Compound, Space group, Method, Surface energy σ [J m-2]
(110) Sr3In5 surface, Cmcm, ML-r2SCAN, 0.7